Machine-learning estimates, not calculations

1. hexagonal close-packed Lu(10-11)/monoclinic Nb6C5(11-1) junction: ML-predicted r2SCAN+rVV10 W_sep 4.13 J/m²
2. P63/mmc Ti2AlC(0001) on P63/mcm Sc5Si3(0001): ML-predicted r2SCAN+rVV10 W_sep 3.63 J/m²
3. rutile-type RuO2(100)/hexagonal Co(0001) junction: ML-predicted r2SCAN+rVV10 W_sep 3.06 J/m²
4. I-4 Ni3P(100) on I4/mcm Ir3Si(110): ML-predicted r2SCAN+rVV10 W_sep 4.11 J/m²
5. cubic perovskite KMgH3(100)/tetragonal SnO(001) junction: ML-predicted r2SCAN+rVV10 W_sep 0.18 J/m²
6. tetragonal GeO2(100)/orthorhombic ZnCl2(010) junction: ML-predicted r2SCAN+rVV10 W_sep 0.5 J/m²
7. D019 Ti3Al(10-10)/hexagonal HfB2(10-11) junction: ML-predicted r2SCAN+rVV10 W_sep 4.22 J/m²
8. hexagonal close-packed Os(10-11)/MgCu2-type YPt2(111) junction: ML-predicted r2SCAN+rVV10 W_sep 4.4 J/m²